We used a machine-learned model to estimate what the named method would give for every value below; these are not calculations or measurements. Some random noise has been added.

When the Au interstitial at the interface of Si(001) with an overlayer of YPt2 (relaxed from COD 2310882) (remark: an idealized interface) is treated with estimated r2SCAN, the segregation energy per dopant atom is about -2.3 eV.
Applied to Cd(0001) on NiGe(111) (MnP structure) with 0.91 ML of S between them (remark: not checked against measurements), estimated r2SCAN gives the work of separation as 0.8 J/m2.
For a system consisting of the nearest-neighbour configuration of a single Nb interstitial and one C atom in place of a host O atom in Y2O3 (Ia-3), the estimated HSE06 pair binding energy (neutral charge states, negative if unbound) is about 6.1 eV.
With estimated HSE06, the defect binding energy (pair and separate parts all uncharged, positive means bound) for one Ba atom in place of a host Al atom and Fe at a site normally held by Al in adjacent positions in the AlN lattice is 0.92 eV.
For the pair binding strength (energy by which the neutral pair lies below its separate neutral constituents) of CaF2 (Fm-3m) containing the S_i defect and an interstitial C atom as nearest neighbours, estimated HSE06 yields 4.1 eV.
For a single BGa2V defect in silicon, the estimated HSE06 total binding energy (energy released on assembling the neutral cluster from isolated neutral defects) is 3.3 eV.
The short answer is that the estimated HSE06 neutral complex binding energy for a single Si atom replacing O and a single Cd atom replacing Hf on neighbouring sites in Hf0.5Zr0.5O2 in hafnia's polar orthorhombic form, with Hf and Zr in alternate (001) planes is about 3.6 eV.
The estimated HSE06 number for the binding energy (drop in energy from two distant neutral defects to one neutral pair) of an extra F atom between lattice sites immediately neighbouring a single Be atom replacing Si in silicon is 1.9 eV.
The estimated HSE06 number for the interstitial-to-cluster binding energy of silicon containing B at an interstitial site attached to a monovacancy with two Ga substituted in its first shell (remark: all defects neutral) is 5.85 eV.
Checked the estimated HSE06 association energy (energy released on pairing, with all species neutral) for germanium with a substitutional Cd atom sitting right next to Ta at an interstitial site and got 1.9 eV.
In the estimated HSE06 description of S at an interstitial site and Y on a host lattice site on neighbouring sites in silicon, the pair stabilization energy (energy saved by combining two neutral defects into a neutral complex) is 2.37 eV.
Applied to the As-on-O substitution as a nearest neighbour of Bi substituting for Hf in monoclinic HfO2 (remark: all defects neutral), estimated HSE06 gives the defect-defect binding energy as about 4.2 eV.
Estimated HSE06 pair stabilization energy (energy saved by combining two neutral defects into a neutral complex) for a pair of adjacent defects in SiGe (F-43m) comprising a single Fe atom replacing Si and a single H atom replacing Ge: 2.23 eV.
Density functional theory with estimated r2SCAN puts the relaxed separation work for the Rh(001)/rutile-type SnO2(110) interface after the addition of 5.8 Mg atoms per square nanometre (remark: not checked against measurements) at about 2.0 J/m2.
Within estimated r2SCAN, the segregation energy per dopant atom for an extra Zr atom between lattice sites at the interface between Zr6FeAl2 and Si(001) (remark: an idealized interface) comes to about -2.78 eV.
For reference, the estimated HSE06 neutral-pair binding energy (positive when the pair is more stable than its separate neutral parts) for the Mn interstitial with substitutional Ni on the Ge site as its nearest neighbour in SiGe, ordered as zinc blende (the real alloy is random) is 2.03 eV.
